# Estimates from a network trained on simulations (not simulated directly)

Br4 Cu1 Ga1 K1 in P2₁/m, No. 11 by ML-r2SCAN+rVV10 → gap to the next-higher conduction band 0.20 eV
Li6 O6 Pa1 Rb1 in R3̄m, No. 166 by ML-r2SCAN → gap to the next-higher conduction band 0.23 eV
SiAg2S3 in Pa-3 by ML-r2SCAN+rVV10 → gap to the next-higher conduction band 0.66 eV
Ca1 Cd1 I4 in C2/m, No. 12 by ML-r2SCAN+rVV10 → gap to the next-higher conduction band 1.58 eV
Al1 Cs2 O10 P3 in P2₁/c, No. 14 by ML-r2SCAN → gap to the next-higher conduction band 0.93 eV
CaLaTi(PO4)3 in R3c by ML-r2SCAN → gap to the next-higher conduction band 0.00 eV
As2 Cd2 Ge3 P4 Sr2 in P2₁/c, No. 14 by ML-r2SCAN → gap to the next-higher conduction band 0.03 eV
Sr2Ca3ZnRe2N8 in P-1 by ML-r2SCAN → gap to the next-higher conduction band 0.17 eV